Estimated by a model fitted to DFT

Compound & Functional & Remark & Result \\
\hline
cubic PtIn₂ (110)/cubic YAg (110) junction & ML-predicted r2SCAN+rVV10 & - & ideal work of separation (W_sep) 2.37 J m⁻² \\
R-3m GaGeTe(0001) on Pnma TcP3(100) & ML-predicted r2SCAN+rVV10 & - & ideal work of separation (W_sep) 0.29 J m⁻² \\
orthorhombic V₃B₄ (001)/hexagonal Ti₂AlC (0001) junction & ML-predicted r2SCAN+rVV10 & - & ideal work of separation (W_sep) 4.43 J m⁻² \\
hexagonal Zr₅Al₃C (10-10)/cubic YZn (110) junction & ML-predicted r2SCAN+rVV10 & - & ideal work of separation (W_sep) 2.55 J m⁻² \\
cubic Cu₃Au (100)/orthorhombic Zr₃AlN (021) junction & ML-predicted r2SCAN+rVV10 & - & ideal work of separation (W_sep) 3.77 J m⁻² \\
Cmcm TiSi2(010) on Pm-3m TbMg(110) & ML-predicted r2SCAN+rVV10 & - & ideal work of separation (W_sep) 2.6 J m⁻² \\
TiN(001) on Mo2N(101) (anti-anatase structure) & ML-predicted r2SCAN+rVV10 & this method has passed no lab check, and failed one on pairs that react & separation work 2.84 J m⁻² \\
orthorhombic Ca₂Si (011)/tetragonal Ba₃SiO₅ (112) junction & ML-predicted r2SCAN+rVV10 & - & ideal work of separation (W_sep) 1.58 J m⁻² \\
orthorhombic Cu₂ZnSiS₄ (010)/cubic CdSe (110) junction & ML-predicted r2SCAN+rVV10 & - & ideal work of separation (W_sep) 0.58 J m⁻² \\
tetragonal Co₂B (101)/cubic YPo (100) junction & ML-predicted r2SCAN+rVV10 & - & ideal work of separation (W_sep) 2.35 J m⁻² \\
cubic BaNbO₃ (100)/tetragonal ZnIn₂Te₄ (100) junction & ML-predicted r2SCAN+rVV10 & this method failed a lab check: work of separation & ideal work of separation (W_sep) 0.95 J m⁻² \\
cubic LuPd (100)/cubic Nb₃Au (100) junction & ML-predicted r2SCAN+rVV10 & - & ideal work of separation (W_sep) 3.47 J m⁻² \\
orthorhombic Cu₃Sn (001)/cubic TiIr₃ (100) junction & ML-predicted r2SCAN+rVV10 & - & ideal work of separation (W_sep) 3.74 J m⁻² \\
cubic KCl (100)/tetragonal Ba₂HfS₄ (001) junction & ML-predicted r2SCAN+rVV10 & - & ideal work of separation (W_sep) 0.31 J m⁻² \\
orthorhombic TaB (010)/cubic Co₂FeAl (110) junction & ML-predicted r2SCAN+rVV10 & - & ideal work of separation (W_sep) 4.87 J m⁻² \\
Fm-3m Ca(110) on C2 BaTi2O5(10-1) & ML-predicted r2SCAN+rVV10 & this method failed a lab check: work of separation & ideal work of separation (W_sep) 2.34 J m⁻² \\